Estimates from a network trained on simulations for known or invented materials

We ran ML-r²SCAN with HSE06 band edges on a P substitutional on Si (PSi) in Os$_2$Si$_3$ (osmium sesquisilicide) (Pbcn) (at the chemical potential limit most favorable to the defect) (remark: further charges may be stable) and found that its formation energy with Fermi level in mid gap is 0.37 eV.

We ran ML-r²SCAN with HSE06 band edges on H at an interstitial site (H$_{\mathrm{i}}$) in BaSi$_2$O$_2$N$_2$ (Pbcn) (at the chemical potential limit most favorable to the defect) (remark: further charges may be stable) and found that its formation energy with Fermi level in mid gap is 1.00 eV.

We ran ML-r²SCAN+rVV10 with HSE06 band edges on interstitial Ag in AgVO3·H2O (Pnma) (in the growth that favours it most) (remark: further charges may be stable) and found that its formation energy with Fermi level in mid gap is 0.45 eV.

We ran ML-r²SCAN with HSE06 band edges on a Zr substitutional on Y (ZrY) in YCuOSe (P4/nmm) (at the chemical potential limit most favorable to the defect) (remark: further charges may be stable) and found that its formation energy with Fermi level in mid gap is 0.84 eV.